crystal & theory & remark & total dielectric constant (electronic + ionic) \\
\hline
amorphous Ta28Se72 & ML-r²SCAN & a learned potential made the glass & 15.3 \\
non-crystalline 58.3MgO–23.8In$_2$O$_3$–8.6Ga$_2$O$_3$–9.3ZnO (mol%) & ML-r²SCAN & a learned potential made the glass & 12.8 \\
non-crystalline 87.2SnO$_2$–6.4Al$_2$O$_3$–6.4ZnO (mol%) & ML-r²SCAN & a learned potential made the glass & 14.1 \\
amorphous Nb53B47 oxide & ML-r²SCAN & a learned potential made the glass & 12.7 \\